Estimates, from a fitted model

Table. ML-estimated bandgap [electron volts].
Ba$_{0.47}$Ca$_{0.53}$YSi$_4$N$_7$ is 4.72
KAg$_4$PS$_4$ is 2.43
LaK$_3$I$_6$ is 3.91
Hg$_3$IBrS$_2$ is 2.33
Pr$_2$TeS$_2$ is 2.24
NiLa$_2$S$_4$ (P$\bar{3}$m1, no. 164) is 1.59
V$_2$Te$_{1.98}$S$_{0.02}$O$_9$ is 2.11
Pr$_2$BaGe$_2$S$_8$ is 2.80
Ni2BiTaO6 is 2.41
CaCe1.99In0.01S4 is 2.16
Li2TiWO6 is 3.46
Pd$_{0.94}$Pt$_{0.06}$S$_2$ is 0.69
In$_{0.31}$Sn$_{0.69}$Te is 0.24
ZnCeCsSe$_3$ is 2.41
GaO$_{12}$ is 2.95
BiZnTe$_2$Br is 0.94